compound, symmetry, method, remark, result
"melt-quenched amorphous arsenic-antimony-tellurium-sulfur (10 at.% As, 12 at.% Sb, 26 at.% Te and 52 at.% S)", -, an ML model of a learned potential, -, mass density (ρ) 4.10 g cm⁻³
FeIn5O17PdPt3, "R-3m, No. 166", ML-r²SCAN, -, shear modulus G 88 GPa
NaMg2TaN3F, Amm2, ML-r²SCAN, without LO-TO splitting, highest Γ-point phonon frequency 772 cm^-1
amorphous B2Sn2O7 on monolayer MoSe2, -, ML-r2SCAN with hybrid band edges, a learned potential made the glass; this method failed a lab check, conduction-band edge of B2Sn2O7 above that of MoSe2 -0.62 eV